Estimated by a model fitted to DFT

According to ML-estimated r2SCAN+rVV10, Fm-3m Al(100) on Cmcm KCuO2(010) (remark: this method failed a lab check: work of separation) has a work of separation of 0.27 J/m².